# Learned estimates of DFT results for real and hypothetical materials (not calculations)

Q: What does ML-HSE06 give for O vacancy in InAsO4 in Cmcm (remark: further charges may be stable)?
A: The (+/0) level relative to the valence band maximum is 1.27 eV.

Task: estimate the ML-HSE06 result for interstitial H in HgCdS2 in Pna21 (remark: further charges may be stable).
Answer: (+/0) level relative to the valence band maximum 1.33 eV

Task: estimate the ML-DD-RSH-CAM result for a Sb-on-Se antisite defect (Sb_Se) in Pr3SbSe3 in I4_132, No. 214 (remark: further charges may be stable; 4f levels left out).
Answer: (+/0) level relative to the valence band maximum 0.21 eV

Task: estimate the ML-r2SCAN with HSE06 band edges result for a vacancy on the N sublattice (V_N) in NaB4C2N3 in C2/c, No. 15 (remark: further charges may be stable).
Answer: (+/0) level relative to the valence band maximum 1.83 eV

Task: estimate the ML-r2SCAN+rVV10 with HSE06 band edges result for La substituting for Hg (La_Hg) in HgBr2 in Ibam, No. 72 (remark: further charges may be stable).
Answer: (+/0) level relative to the valence band maximum 2.34 eV

Q: What does ML-r2SCAN with HSE06 band edges give for vanadium substituting for Ti in tetragonal Zn2TiO4 (remark: further charges may be stable)?
A: The (+/0) level relative to the valence band maximum is 2.33 eV.

Q: What does ML-r2SCAN with HSE06 band edges give for N substituting for O (N_O) in TlVGe2Te4O19 in R-3m, No. 166 (remark: further charges may be stable)?
A: The (+/0) level relative to the valence band maximum is 0.91 eV.

Q: What does ML-r2SCAN with HSE06 band edges give for interstitial Ge in Al2GeO5 in Pnma (remark: further charges may be stable)?
A: The (+/0) level relative to the valence band maximum is 4.04 eV.

Q: What does ML-r2SCAN with HSE06 band edges give for a S-on-H antisite defect (S_H) in AcHS in P6_3/mmc, No. 194 (remark: further charges may be stable)?
A: The (+/0) level relative to the valence band maximum is 2.43 eV.

Task: estimate the ML-r2SCAN with HSE06 band edges result for Zr vacancy in Bi4Zr3O12 in P1 (remark: further charges may be stable).
Answer: (+/0) level relative to the valence band maximum 0.71 eV

Q: What does ML-HSE06 give for In substituting for Cd (In_Cd) in MgCd3S4 in P-43m, No. 215 (remark: further charges may be stable)?
A: The (+/0) level relative to the valence band maximum is 2.68 eV.

Q: What does ML-DD-RSH-CAM give for Zr substituting for Y (Zr_Y) in Y4Hf3O12 in P-1, No. 2 (remark: further charges may be stable)?
A: The (+/0) level relative to the valence band maximum is 6.40 eV.

Task: estimate the ML-HSE06 result for O vacancy in Gd3ONSe2 in C2/m (remark: further charges may be stable).
Answer: (+/0) level relative to the valence band maximum 2.46 eV

Task: estimate the ML-r2SCAN with HSE06 band edges result for a H self-interstitial (H_i) in C4H7AsO2S2 in Fdd2, No. 43 (remark: further charges may be stable).
Answer: (+/0) level relative to the valence band maximum 1.88 eV

Q: What does ML-HSE06 give for a vacancy on the Sn sublattice (V_Sn) in Ba2LaSnP in P2_1/m, No. 11 (remark: further charges may be stable)?
A: The (+/0) level relative to the valence band maximum is 0.45 eV.

Task: estimate the ML-HSE06 result for S substituting for O (S_O) in MgTiO3 in R-3, No. 148 (remark: further charges may be stable).
Answer: (+/0) level relative to the valence band maximum 1.84 eV

Task: estimate the ML-HSE06 result for N substituting for S (N_S) in ZnBeS2 in Pca2_1, No. 29 (remark: further charges may be stable).
Answer: (+/0) level relative to the valence band maximum 0.28 eV

Q: What does ML-DD-RSH-CAM give for Sb substituting for Sn (Sb_Sn) in Be2Sn2As3P in C2, No. 5 (remark: further charges may be stable)?
A: The (+/0) level relative to the valence band maximum is 1.12 eV.

Q: What does ML-HSE06 give for Br on F's site in BaTaF7 in Pa-3 (remark: further charges may be stable)?
A: The (+/0) level relative to the valence band maximum is 2.35 eV.

Q: What does ML-HSE06 give for Se substituting for N (Se_N) in In2AlN3 in Cmc2_1, No. 36 (remark: further charges may be stable)?
A: The (+/0) level relative to the valence band maximum is 2.07 eV.

Q: What does ML-r2SCAN with HSE06 band edges give for a vacancy on the Ga sublattice (V_Ga) in InGa2N3 in Cmc2_1, No. 36 (remark: further charges may be stable)?
A: The (+/0) level relative to the valence band maximum is 1.43 eV.

Task: estimate the ML-DD-RSH-CAM result for Cl on S's site in Na2CeMgS4 in P2/m (remark: further charges may be stable).
Answer: (+/0) level relative to the valence band maximum 1.82 eV

Q: What does ML-r2SCAN+rVV10 with HSE06 band edges give for S on Zn's site in MgZn3S4 in R3m (remark: further charges may be stable)?
A: The (+/0) level relative to the valence band maximum is 0.71 eV.

Task: estimate the ML-r2SCAN with HSE06 band edges result for Al on In's site in In2S3 in P61 (remark: further charges may be stable).
Answer: (+/0) level relative to the valence band maximum 0.19 eV

Task: estimate the ML-r2SCAN with HSE06 band edges result for a vacancy on the As sublattice (V_As) in Be2SnSiAs4 in I-4, No. 82 (remark: further charges may be stable).
Answer: (+/0) level relative to the valence band maximum 0.46 eV

Task: estimate the ML-HSE06 result for Ni substituting for Mn (Ni_Mn) in CaMn(PO4)2 in C2/m, No. 12 (remark: further charges may be stable).
Answer: (+/0) level relative to the valence band maximum 0.31 eV

Task: estimate the ML-r2SCAN with HSE06 band edges result for a Ga-on-Zn antisite defect (Ga_Zn) in ZnGaON in Pca2_1, No. 29 (remark: further charges may be stable).
Answer: (+/0) level relative to the valence band maximum 2.68 eV

Task: estimate the ML-r2SCAN with HSE06 band edges result for In on Cd's site in CaMg3Cd2Te3Se3 in Fdd2 (remark: further charges may be stable).
Answer: (+/0) level relative to the valence band maximum 2.04 eV

Task: estimate the ML-HSE06 result for S substituting for Se (S_Se) in RhPSe in P2_13, No. 198 (remark: further charges may be stable).
Answer: (+/0) level relative to the valence band maximum 0.01 eV

Q: What does ML-r2SCAN with HSE06 band edges give for Ho substituting for Hg (Ho_Hg) in Hg2GaO2N in Cmc2_1, No. 36 (remark: further charges may be stable; 4f levels left out)?
A: The (+/0) level relative to the valence band maximum is 0.87 eV.

Task: estimate the ML-DD-RSH-CAM result for interstitial H (H_i) in CuScTe2 in P3m1, No. 156 (remark: further charges may be stable).
Answer: (+/0) level relative to the valence band maximum 0.13 eV

Task: estimate the ML-DD-RSH-CAM result for interstitial H (H_i) in KTlO2 in R-3m, No. 166 (remark: further charges may be stable).
Answer: (+/0) level relative to the valence band maximum 2.98 eV